The (1 1 1) surface plane of tetragonal NaLi5V2O8 (P-42m, #111) was studied in ML-r2SCAN, where its VBM depth below vacuum equals 5.73 eV.
Within ML-HSE06 with spin–orbit coupling, the In0.25Al0.75P/In0.3125Ga0.6875As0.625P0.375 interface on Si0.5Ge0.5(001) (remark: this method failed a lab check) is found to have a ΔE_c (In0.3125Ga0.6875As0.625P0.375 relative to In0.25Al0.75P) of 0.04 eV.